Note: every value here is a machine-learned estimate of the named method's result; none was calculated or measured. Some random noise has been added.

When an interface holding N at a coverage of 0.42 ML between Co(0001) and TiN(110) (remark: not checked against measurements) is treated with ML-estimated r2SCAN, the film-substrate work of separation (including relaxation, with the impurity remaining on the surface where it is more stable) is 2.8 J/m².
This section concerns the Bi(0001)/GaN(10-10) junction incorporating 11.4 S atoms per square nanometre (remark: not checked against measurements), whose impurity-modified work of separation in ML-estimated r2SCAN is 0.17 J/m².
The predicted work of separation (relaxed separated slabs minus the joined interface, per unit area, with the impurity on its preferred side) for B-ended ZrB₂(0001) coated with Cu(111), with Ti at a coverage of 0.58 ML at the boundary (remark: not checked against measurements), using ML-estimated r2SCAN, is about 3.8 J/m².
The ML-estimated r²SCAN+rVV10 result for the work of separation of Sn(100) on HfGeO₄(001) with 8.5 atoms of S per square nanometre between them (remark: this method failed a lab check: a work of adhesion's change between two substrates) is about 0.39 J/m².
Within ML-estimated r2SCAN, the relaxed work of adhesion for Bi₂O₃(-101) covered first with B at 0.87 monolayer coverage and then with Ti(0001) (remark: not checked against measurements) comes to 3.2 J/m².
With the ML-estimated r2SCAN functional, the relaxed work of separation (impurity left on the energetically preferred surface) for Rh(111) in contact with corundum-type Al₂O₃(0001) across an interface containing Cl at a dose of 7.7e14 cm^-2 (remark: not checked against measurements) works out to 0.3 J/m².
